Calculated results with some random noise added

Formula	System	Method	Remark	Result
zinc-blende CdTe	In interstitial, q = +3	approximate HSE06	In r2SCAN a form with the displaced host atom further from the guest, or the host further rearranged, lies up to 0.6 eV below the lowest compact form	kinetic barrier to long-range diffusion (in all three dimensions) 1.34 eV
θ-Al2O3	Ge_i in charge state +4	approximate r2SCAN	In r2SCAN a form with the displaced host atom further from the guest, or the host further rearranged, lies up to 0.2 eV below the lowest compact form	migration barrier (along [0 1 0]) 1.9 eV